Estimates for ideal, clean interfaces

Crystal, Theory, Remark, Work of separation W_sep [J/m²]
LuPO4 (110) on a Ta3N5 (110) substrate, surrogate r²SCAN+rVV10, -, 0.91
P-62m Pd2Si(10-10) on Pmn21 Cu2CdSiSe4(110), surrogate r²SCAN+rVV10, this method failed a lab check: work of separation, 1.04
I4/m Nb4N5(100) on P42/mnm SnO2(110), surrogate r²SCAN+rVV10, this method failed a lab check: work of separation, 2.19
Hf (10-10) on a ferroelectric orthorhombic ZrO2 (100) substrate, surrogate r²SCAN+rVV10, this method failed a lab check: work of separation, 2.62
Nb5Si3 (101) on a Pd16S7 (110) substrate, surrogate r²SCAN+rVV10, -, 3.91
LaRu2 (111) on a Nb5N6 (0001) substrate, surrogate r²SCAN+rVV10, -, 4.09
Fm-3m BaTe(100) on R-3m CaCN2(01-12), surrogate r²SCAN+rVV10, -, 0.44
HoTl (100) on a NbAs (103) substrate, surrogate r²SCAN+rVV10, -, 2.82
AuZn (110) on a NbP (103) substrate, surrogate r²SCAN+rVV10, -, 1.98
Au (111) on a Sc5Si3 (10-10) substrate, surrogate r²SCAN+rVV10, -, 3.54
MgSe2 (110) on a CaPtO3 (011) substrate, surrogate r²SCAN+rVV10, -, 1.48
LaRu2 (111) on a RuO2 (101) substrate, surrogate r²SCAN+rVV10, -, 3.16
Cmcm VB(001) on C2/m Gd3BiO3(100), surrogate r²SCAN+rVV10, this method failed a lab check: work of separation, 2.38
PdCu3 (100) on a Ba4Sb2O (001) substrate, surrogate r²SCAN+rVV10, this method failed a lab check: work of separation, 1.54
Ni3S2 (10-11) on a NaLuS2 (10-14) substrate, surrogate r²SCAN+rVV10, this method failed a lab check: work of separation, 1.09
I4/mcm Mo2B(001) on Pm-3m NbRh3(110), surrogate r²SCAN+rVV10, -, 5.25